Estimates, from a fitted model

# ML-estimated static dielectric constant; ML-estimated bandgap [eV]; ML-estimated bulk modulus K [GPa]; ML-estimated melting point T_m [K]; ML-estimated Debye temperature [K]
Ga4Fe2C5O18 (Cccm) is 7.0, 3.48, 90, 1134, 470
Ag<sub>3</sub>Cd<sub>3</sub>MgO<sub>16</sub>Re<sub>3</sub> is 11.4, 2.66, 73, 991, 240
NdTiNbO6 is 34.7, 3.54, 139, 1992, 470
Fe<sub>2</sub>LaNO<sub>6</sub> is 21.0, 2.02, 141, 1441, 420
Ce<sub>2</sub>CuO<sub>4</sub> (I4/mmm) is 20.4, 1.73, 145, 2093, 410
Al<sub>3</sub>Ca<sub>4</sub>GdO<sub>10</sub> is 12.3, 6.19, 123, 2026, 540
B<sub>5</sub>CsS<sub>8</sub> is 6.9, 3.20, 18.7, 854, 250
PrCoW3O9 is 16.6, 1.07, 168, 1688, 380
Fe<sub>0.8924</sub>OZn<sub>0.0276</sub> is 21.8, 1.15, 166, 1567, 470
BeGeO<sub>4</sub>Rb<sub>2</sub> is 7.7, 5.41, 72, 1561, 380
Ba<sub>2</sub>Mg<sub>0.96</sub>Cu<sub>0.04</sub>WO<sub>6</sub> is 18.2, 3.15, 137, 2238, 430
Be0.34Mg0.66O is 9.4, 8.09, 166, 2326, 920
In1.76Sn0.24O3.104 is 15.0, 3.60, 177, 1914, 420
Pb<sub>0.37</sub>Sn<sub>0.63</sub>Te is 404, 0.09, 40.9, 1085, 190
KNb<sub>2</sub>O<sub>7</sub>Tb is 47.3, 3.60, 95, 1733, 410
Ba<sub>2</sub>O<sub>6</sub>PrTa is 40.3, 4.28, 137, 2586, 350
TbLiSiO4 is 9.6, 6.94, 120, 1782, 520
Ca0.04Er0.96MnO3 is 17.4, 1.34, 176, 2106, 450
Gd0.95Y0.05AlO3 is 18.7, 7.12, 198, 2251, 600
Ba<sub>2</sub>LaO<sub>6</sub>Ta is 39.7, 4.48, 130, 2558, 320
Sc<sub>0.9</sub>Tm<sub>0.1</sub>Pb<sub>2</sub>TaO<sub>6</sub> is 178, 3.45, 122, 1794, 340
KAgMoO4 is 7.7, 3.40, 39.8, 985, 220
Mn<sub>4</sub>O<sub>9</sub>Sb<sub>2</sub> is 13.7, 2.71, 148, 1747, 460
Rb0.03Cs0.97Ti2SiH3O8 is 13.2, 3.72, 56, 1052, 410
Ti<sub>0.25</sub>Zr<sub>0.25</sub>Hf<sub>0.25</sub>Sn<sub>0.25</sub>S<sub>0.4</sub>O<sub>1.6</sub> (Pbcn) is 27.1, 2.00, 132, 1655, 410
Sn0.95Mg0.05F2 (P41212) is 15.5, 4.40, 14.9, 518, 160
Mg<sub>0.6</sub>Sr<sub>0.4</sub>TiO<sub>3</sub> is 183, 3.38, 174, 1988, 610
Al<sub>3</sub>Ba<sub>3</sub>O<sub>9</sub>Y is 14.1, 6.03, 103, 2034, 410
Mg<sub>2</sub>NiO<sub>8</sub>Sr<sub>2</sub>W is 12.8, 3.02, 132, 1882, 450
BiEuO<sub>3</sub> is 26.6, 2.55, 109, 1710, 300
H<sub>2</sub>SSb<sub>4</sub>Zn<sub>8</sub> is 18.3, 1.08, 42.7, 765, 200
BaO<sub>4</sub>Sm<sub>2</sub> is 21.6, 4.72, 110, 2338, 360